Properties predicted by machine learning for materials that may not exist (not calculations):

ML-r²SCAN+rVV10 gives In3CuSe4 (space group Pmm2) a K0 of 44.4 GPa.